Estimates for ideal, clean interfaces

ditantalum boride (101)/Cu3Au(100) interface by ML-r2SCAN+rVV10 => separation work 4.1 J/m2
ditantalum nitride (10-10)/CaPtO3(110) interface by ML-r2SCAN+rVV10 (remark: this method failed a lab check: work of separation) => separation work 5 J/m2
trinickel silicide (100)/red lead (100) interface by ML-r2SCAN+rVV10 (remark: this method failed a lab check: work of separation) => separation work 2.4 J/m2
P21/c MoO2(100) on R-3m MgCN2(01-12) by ML-r2SCAN+rVV10 (remark: this method failed a lab check: work of separation) => separation work 1.4 J/m2
rhodium silicide (110)/tetragonal molybdenum dioxide (100) interface by ML-r2SCAN+rVV10 => separation work 1.2 J/m2
P-62m Pd2Si(10-10) on P-3m1 HfS2(0001) by ML-r2SCAN+rVV10 (remark: this method failed a lab check: work of separation) => separation work 0.8 J/m2
I4/mcm V5Si3(101) on P63/mmc Nb4AlC3(0001) by ML-r2SCAN+rVV10 => separation work 4.5 J/m2
HfW2(100)/GeAsSe(001) interface by ML-r2SCAN+rVV10 (remark: this method failed a lab check: work of separation) => separation work 3.1 J/m2
germanium(110)/ErAuSn(110) interface by ML-r2SCAN+rVV10 => separation work 2 J/m2
magnesium(0001)/dysprosium dihydride (111) interface by ML-r2SCAN+rVV10 => separation work 1 J/m2
NdGa2(10-12)/TiGa3(112) interface by ML-r2SCAN+rVV10 => separation work 2.2 J/m2
copper gallium diselenide (110)/strontium cyanamide (01-12) interface by ML-r2SCAN+rVV10 => separation work 0.9 J/m2
P42/mnm Bi2MgO6(100) on Fm-3m BaS(100) by ML-r2SCAN+rVV10 => separation work 1.3 J/m2
silver(III) oxide (010)/tantalum oxynitride (100) interface by ML-r2SCAN+rVV10 => separation work 1.9 J/m2
Pca21 HfO2(110) on R-3 BaSnF6(01-12) by ML-r2SCAN+rVV10 => separation work 1.9 J/m2
SrHg(110)/trinickel diselenide (10-11) interface by ML-r2SCAN+rVV10 => separation work 1.5 J/m2
rhenium(0001) coating on B-terminated aluminium diboride-structured magnesium diboride (0001) by ML-r2SCAN+rVV10 (remark: this method has passed no lab check, and failed one on pairs that react) => ideal work of separation (W_sep) 6 J/m2
TmAu(110)/Ag3Sn(100) interface by ML-r2SCAN+rVV10 => separation work 2.1 J/m2
strontium zinc oxide (001)/Ca3SiO(110) interface by ML-r2SCAN+rVV10 => separation work 1.4 J/m2
titanium monoselenide (10-10)/TiAlN2(001) [rock salt (100)] interface by ML-r2SCAN+rVV10 => separation work 1.1 J/m2
copper(I) chloride (111)A/sodium oxide (111) interface by ML-r2SCAN+rVV10 => separation work 0.3 J/m2
Zr2Se(100)/platinum silicide (101) interface by ML-r2SCAN+rVV10 => separation work 2.2 J/m2
NbRu(110)/titanium digermanide (001) interface by ML-r2SCAN+rVV10 => separation work 3.9 J/m2
silver(100)/dinickel silicide (101) interface by ML-r2SCAN+rVV10 => separation work 2.5 J/m2